Within ML-r2SCAN, Ta$_5$Li$_2$W (space group Pbam) is found to have an imaginary part of the interband dielectric function at 0.75 eV of 57.
Ca$_4$PdN (space group C2/c) was studied in ML-r2SCAN, where its imaginary part of the interband dielectric function at 0.75 eV equals 28.2.
Within ML-r2SCAN, TaRh$_3$Ga$_2$ (space group P4/mmm) is found to have an imaginary part of the interband dielectric function at 0.75 eV of 20.9.
Within ML-r2SCAN, YPS (space group P4/nmm) is found to have an imaginary part of the interband dielectric function at 0.75 eV of 2.22.
Within ML-r2SCAN, Ta$_2$MgIr$_5$B$_2$ (space group P4/mbm) is found to have an imaginary part of the interband dielectric function at 0.75 eV of 22.1.
Zr2La6Zn (space group C2/m) was studied in ML-r2SCAN, where its imaginary part of the interband dielectric function at 0.75 eV equals 77.
Zn$_3$Co$_4$Ag (space group R-3m) was studied in ML-r2SCAN, where its imaginary part of the interband dielectric function at 0.75 eV equals 37.9.
Within ML-r2SCAN, Pd$_{13}$S$_3$ (space group Fd-3m) is found to have an imaginary part of the interband dielectric function at 0.75 eV of 57.